Rough figures, taken from calculations and perturbed at random.

We report the approximate DFT (r2SCAN) free energy of solute segregation to grain boundaries for the Ta(Ni) alloy at 700 K as -1.29 eV.
This section concerns Mg(Si)–P(Si) in β-Si3N4 (#176), whose binding energy of the complex (neutral pair from neutral constituents, energy released on pairing) in approximate hybrid DFT (HSE06) is 5.0 eV.
If approximate HSE06 + spin-orbit coupling is used for substitutional Al on Si site 20, coordinated by 6 Ti and 4 Si, on the film side of the interface between Si and amorphous Ti0.50Si0.50 (wide sample 3), the resulting segregation energy relative to the bulk is -1.31 eV.
For a PtSSe/MoS2 van der Waals heterostructure (remark: this method failed a lab check: barrier for holes), the approximate r2SCAN+rVV10 with HSE06 band edges E_v(MoS2) - E_v(PtSSe) is about -0.1 eV.
Estimated E_m along [1 0 -1] for Ge migration by the vacancy mechanism in TiSi2 (Fddd, C54, on Ti's site, paired with a vacancy of Ti) (approximate DFT (r2SCAN)): about 3.30 eV.
The approximate hybrid DFT (HSE06) functional places the binding energy of the complex (neutral pair from neutral constituents, energy released on pairing) for Ga(In)–Vac(O) in cubic In2O3 at 0.31 eV.
Approximate HSE06 + spin-orbit coupling E_v(GaSb) - E_v(Hg0.3125Zn0.6875Se0.5Te0.5) for GaSb/Hg0.3125Zn0.6875Se0.5Te0.5 on GaSb(110): about 0.71 eV.
